About these data: all values are estimated by a machine-learned model of the named method and are neither calculated nor measured. Some random noise has been added.

Surrogate r²SCAN predicts the segregation energy (best interface site versus semiconductor bulk, negative values favour pile-up) for a substitutional Te atom at the interface of Si (110) with an overlayer of NbH2 (relaxed from COD 9009022) (remark: an idealized interface) to be -1.8 eV.
For a system consisting of Cr (110) bonded to rock salt-type NbN (001) with 0.40 ML of B in between (remark: not checked against measurements), the surrogate r²SCAN work of separation (relaxed, with the impurity staying on whichever surface gives the lower energy) is 3.6 J/m^2.
The surrogate HSE data give the cluster binding energy (isolated neutral vacancy and dopants minus the neutral cluster) for a single In2Al2V defect in diamond cubic Si (Fd$\bar{3}$m, No. 227) as 5.29 eV.
Our surrogate HSE estimate of the Eb (neutral defects, positive = bound) for a Bi–Pt defect pair (Bi(O)–Pt(i)) in zircon-type HfSiO4 is about 6.2 eV.
Surrogate r²SCAN+rVV10 | the Cr (110)/rock salt-type NaF (001) interface after the addition of S impurities at 1.6e14 cm⁻² (remark: this method failed a lab check: a work of adhesion's change between two substrates) | relaxed separation work | about 0.49 J/m^2
Density functional theory with surrogate r²SCAN puts the solute segregation energy (energy with the dopant at its preferred interface site less that with it in the semiconductor) for one Cu atom in an interstitial position at the junction of PtSi and Ge (111) (remark: an idealized interface) at -1.1 eV.
With the surrogate r²SCAN+rVV10 functional, the impurity-modified work of separation for the TiN (001)/Ti-terminated 312 MAX-type Ti3SiC2 (0001) stack with B at a coverage of 0.32 ML between the layers (remark: this method has passed no lab check, and failed one on pairs that react) works out to about 3.9 J/m^2.
This section concerns a layer of W (110) on a substrate of TiSi-terminated Mn5Si3-type Ti5Si3 (10-11) with 1/4 ML of Zr sandwiched between them (remark: this method has passed no lab check, and failed one on pairs that react), whose relaxed work of separation in surrogate r²SCAN+rVV10 is 4.0 J/m^2.
Surrogate HSE puts the association energy (positive = bound) for neutral defects for the Clᵢ–Cuᵢ center in bromellite (BeO) at 4.68 eV.
Checked the surrogate HSE binding energy for neutral pair from neutral constituents (positive means attraction) for Mnᵢ-Alᵢ in diamond cubic Si and got 1.4 eV.
With the surrogate r²SCAN+rVV10 functional, the work of separation (relaxed separated slabs minus the joined interface, per unit area, with the impurity on its preferred side) for the Tl (0001)/C40-type TaSi2 (10-11) boundary decorated with 0.43 ML of Zr (remark: this method has passed no lab check, and failed one on pairs that react) works out to 1.2 J/m^2.
Our surrogate r²SCAN+rVV10 estimate of the impurity-modified work of separation for Ni (001) on Ga2O3 (010) (β-gallia type) with 13.8 C atoms per square nanometre where the two meet (remark: this method failed a lab check: a work of adhesion's change between two substrates) is 1.4 J/m^2.
The surrogate HSE data give the E$_{b}$ for neutral defects (positive means attraction) for the $\mathrm{C_{Se}}$–$\mathrm{Ta_{i}}$ pair in 2H-tungsten(IV) selenide (P6$_{3}$/mmc, No. 194) as 3.49 eV.
Entry for a single Ta interstitial at an interface site in the Sc0.8Y0.2O1.5/Si (100) stack (remark: an idealized interface; a learned potential made the glass): surrogate r²SCAN best-site segregation energy (interface minus semiconductor interior) = about -0.1 eV.
We report the surrogate HSE pairing energy (positive if bound) for neutral defects for interstitial oxygen next to interstitial gold in zinc-blende indium phosphide as 1.0 eV.
For Ge containing one W atom in an interstitial position attached to the Mg4V cluster (remark: all defects neutral), the binding energy of the added interstitial expected from surrogate HSE is 2.8 eV.
Checked the surrogate HSE binding energy (positive if they attract) (between neutral defects) for a bismuth–silicon defect pair (Bi_O–Si_Zn) in InGaZnO4 (indium gallium zinc oxide) (P2/m, no. 10, ordered alloy) and got about 0.5 eV.
